{"formula": "F5K", "sg": "P1, no. 1", "xc": "ML-r2SCAN+rVV10", "bulk modulus B [GPa]": 16.4}
{"formula": "P-3m1 TiSe2(0001) on Cmcm NaAlF4(010)", "xc": "ML-r2SCAN+rVV10 with HSE06 band edges", "remark": "this method failed a lab check", "Schottky barrier Φn [eV]": 5.01}
{"formula": "BiMg3O5", "sg": "Pnnm, no. 58", "case": "one bismuth and one magnesium atom with their lattice sites swapped, charge: 0", "xc": "ML-r2SCAN+rVV10", "defect formation energy E_form of a closely spaced antisite pair [eV]": 1.70}
{"formula": "Ca11Cr2Ga2N13 (010)", "sg": "Cmcm, no. 63", "case": "from the bulk band edges", "xc": "ML-HSE", "ionisation energy [eV]": 2.73}
{"formula": "KAlO2", "sg": "P63/mmc", "case": "interstitial O", "xc": "ML-HSE", "remark": "further charges may be stable", "(+1/0) level relative to the valence band maximum [eV]": 0.74}
{"formula": "C10H20N2O3", "sg": "P1", "case": "interstitial O", "xc": "ML-r2SCAN with HSE06 band edges", "remark": "further charges may be stable", "(0/−1) level relative to the valence band maximum [eV]": 3.58}
{"formula": "amorphous gallium-germanium-silicon-tellurium (7 at.% Ga, 23 at.% Ge, 16 at.% Si and 54 at.% Te)", "xc": "an ML model of a learned potential", "mass density (ρ) [g/cm3]": 4.82}
{"formula": "LuO4Ta", "sg": "C2/c, no. 15", "case": "Cl-on-O substitution (ClO)", "xc": "ML-r2SCAN with HSE06 band edges", "remark": "further charges may be stable", "(+1/0) level relative to the valence band maximum [eV]": 4.35}
{"formula": "CaIn4S8Sn", "sg": "R3m, no. 160", "xc": "ML-r2SCAN+rVV10", "remark": "without LO-TO splitting", "highest Γ-point phonon frequency [1/cm]": 338}
{"formula": "Li8Co3Sn3Ge5", "sg": "C2/m", "case": "(100) surface", "xc": "ML-r2SCAN+rVV10", "E_surf [J/m^2]": 0.70}
{"formula": "IrRh3Y6", "sg": "P2_1/m, no. 11", "xc": "ML-r2SCAN+rVV10", "bulk modulus B [GPa]": 84}
{"formula": "a-HfO2/crystalline CuC interface", "xc": "ML-r²SCAN", "remark": "a learned potential made the glass", "unrelaxed interfacial separation energy per unit area [J/m^2]": 1.43}
{"formula": "amorphous Si35.5Al5.3O19.5N39.6", "xc": "ML-r2SCAN with HSE06's shift", "remark": "a learned potential made the glass; this method failed a lab check", "predicted Tauc-plot optical bandgap [eV]": 4.95}
{"formula": "amorphous Ti14.9In12.8Si3.9Sn3.9O64.5", "xc": "ML-r2SCAN+rVV10", "remark": "a learned potential made the glass", "formation energy per atom [eV atom⁻¹]": -2.61}
{"formula": "Al14Ba7Ca2Pd10Pt7", "sg": "P4/mmm, no. 123", "xc": "ML-r2SCAN+rVV10", "formation energy per atom [eV atom⁻¹]": -0.88}
{"formula": "Ca3GeS2Se2", "sg": "Pmn2_1, no. 31", "case": "La-on-Ca substitution (LaCa)", "xc": "ML-HSE", "remark": "further charges may be stable", "(+1/0) level relative to the valence band maximum [eV]": 1.52}